Estimated by a model fitted to DFT

At the ML-predicted r2SCAN+rVV10 level, monoclinic Ir4Si5(001)/cubic Ca(110) shows a work of separation of 2.4 J/m².

According to ML-predicted r2SCAN+rVV10, orthorhombic ZnCl2(100)/monoclinic Ga2O3(100) has a work of separation of 0.6 J/m².

At the ML-predicted r2SCAN+rVV10 level, hexagonal WC(10-11)/cubic AlP(110) (remark: this method failed a lab check: work of separation) shows a work of separation of 2.4 J/m².

At the ML-predicted r2SCAN+rVV10 level, tetragonal V5Si3(100)/cubic Ti3AlN(100) shows a work of separation of 3.6 J/m².